Surrogate-model predictions.

At the ML-r2SCAN+rVV10 level, tetragonal BeMgP<sub>4</sub>Si<sub>2</sub> (I-42m, no. 121) shows a hole mass of 0.53 m_e.
At the ML-r2SCAN level, the rhodium–nitrogen anti-site defect pair in orthorhombic rhodium mononitride (Pnma, no. 62) (charge: 0) shows an energy to exchange two nearby atoms of 4.72 eV.
According to ML-r2SCAN+rVV10 with HSE06 band edges, cubic CsH(100) on orthorhombic Gd<sub>3</sub>NbO<sub>7</sub>(100) (remark: 4f levels left out) has a valence offset (film less substrate) of 1.20 eV.
According to ML-DD-RSH-CAM, interstitial H in Na3AgO2 (Ibam) (remark: further charges may be stable) has a transition level above valence band (0/-1) of 3.07 eV.